A fitted model's guesses for known or invented materials (not simulated directly).

ML-r2SCAN+rVV10 with HSE06 band edges run on SrTeO₂ (space group Pm), O vacancy defect, in the growth regime where the defect forms most readily (remark: further charges may be stable) finished: formation energy with Fermi level in mid gap = 0.9 eV
ML-DFT-r2SCAN run on AgMgGaS₃ (space group Cm) finished: static permittivity = 8
ML-r2SCAN0 run on Ba₃MgO₄ (space group Cmmm) finished: static permittivity = 36
ML-DFT-r2SCAN run on FrNbSi₂PIO₁₂ (space group P2) finished: hole mass = 7 m_e